These calculated values have been blurred a little, so none is exact.

With exchange and correlation described by approximate HSE06 with spin–orbit coupling, the conduction band offset (In0.875Al0.125P relative to In0.6875Al0.3125As) for the Al0.3125In0.6875As/Al0.125In0.875P interface, pseudomorphic on InP(110) is about 0.1 eV.
Here the GB segregation energy E_seg per defect for a (10-14) grain boundary in Ru, second form, with O in hole 2 and C in hole 3 and C for its tight atom is given by approximate r2SCAN meta-GGA as -1.55 eV.
For reference, the approximate HSE06 hybrid DFT E_bind (Fermi energy at the valence band edge, > 0 is attractive) for Mg on Al's site next to interstitial H in wurtzite AlN (P63mc) is 0.6 eV.
We report the approximate r2SCAN meta-GGA segregation energy E_seg from the Si0.75Ge0.25 interior for Tl in place of Ge or Si at the interface of Si on Si0.75Ge0.25(001) (0.83×10¹⁴ per cm²) (remark: the alloy is an ordered stand-in) as 0.0 eV.
Within the approximate r²SCAN+rVV10 with HSE06 band edges approximation, the valence band offset (WSi2N4 relative to MoS2) for a MoS2/WSi2N4 heterobilayer (remark: this method failed a lab check: barrier for holes) takes the value about 1.09 eV.
Evaluating the E_bind (neutral pair from neutral constituents, > 0 is attractive) for magnesium on the hafnium site paired with nitrogen on the oxygen site in HZO (Pc, modeled as an ordered alloy) (remark: the host may rearrange around Mg_Hf–N_O(0); the host may rearrange around Mg_Hf(0)) with approximate HSE06 hybrid DFT gives about 2.8 eV.
In the approximate HSE06 hybrid DFT description of As on Si's site next to P on Si's site in zinc-blende SiGe (F-43m, an ordered alloy) (remark: As_Si–P_Si(+1) can rearrange into a lower defect; As_Si–P_Si can rearrange into a lower defect; P_Si(+1) can rearrange into a lower defect), the E_bind (neutral pair from neutral constituents, > 0 is attractive) is 0.0 eV.
The table lists the approximate HSE06 with spin–orbit coupling ΔSBH for electrons for the Se dopant occupying Si site 2 in layer 4 of an amorphous Ti0.50(Si,Ge)0.50 contact to Si0.5Ge0.5 (2 Ge and 2 Si nearest neighbors, sample 13) as about -0.82 eV.
In approximate HSE06 with spin–orbit coupling, the ΔSBH for electrons associated with the C-for-Ge substitution at plane 2, site 2 (2 Ge + 2 Si coordination) in a-Ti0.62(Si,Ge)0.38-on-Si0.5Ge0.5 contact sample 1 is about -0.30 eV.
Approximate PBE0 puts the E_bind (C_Al′′′ + Zr_Al• → (C_Al-Zr_Al)′′, > 0 is attractive) for C on Al's site next to Zr on Al's site in α-Al2O3 (R-3c) (remark: C_Al–Zr_Al(-2) has rearranged away from the named sites; the host may rearrange around C_Al–Zr_Al(-2); the host may rearrange around C_Al(-3)) at about 2.92 eV.
What does approximate HSE06 with spin–orbit coupling give for the conduction band offset (InAs relative to Zn0.9375Cd0.0625Te) of Zn0.9375Cd0.0625Te/InAs on InAs(110) (remark: this method failed a lab check: barrier for electrons)? about -1.61 eV.
According to approximate HSE06 hybrid DFT, the E_bind (neutral pair from neutral constituents, > 0 is attractive) for vanadium on the silicon site paired with an interstitial fluorine atom in 4H-silicon carbide equals 2.55 eV.
The impurity energy at the interface relative to the Si interior for Ge in place of Si at the interface of GaP on Si(001) (1.69×10¹⁴ per cm²), according to approximate r2SCAN meta-GGA, is about -0.01 eV.
For Sc on Hf's site next to Si on Hf's site in HfZrO4 (Pc, an ordered alloy), the E_bind (neutral pair from neutral constituents, > 0 is attractive) expected from approximate HSE06 hybrid DFT is about 0.17 eV.
The conduction band offset (BiOCl relative to Bi2Te2Se) obtained with approximate r²SCAN+rVV10 with HSE06 band edges for a BiOCl/Bi2Te2Se heterobilayer is 0.16 eV.
The approximate HSE06 with spin–orbit coupling valence band offset (AlAs0.8125Sb0.1875 relative to InAs) for AlAs0.8125Sb0.1875/InAs on InP(110) is -0.2 eV.
The entry for a Σ5(210) grain boundary in Cu with C in hole 1, in a 2-fold cell records the approximate r²SCAN (VASP, on a learned potential's structure, cutoff ev: 450, mesh ang: 32) GB segregation energy E_seg per defect as -0.80 eV.
For the E_bind (S_O′ + Zr_Hf× → (S_O-Zr_Hf)′, > 0 is attractive) of sulfur on the oxygen site paired with zirconium on the hafnium site in monoclinic hafnium oxide, approximate HSE06 hybrid DFT yields about -0.13 eV.
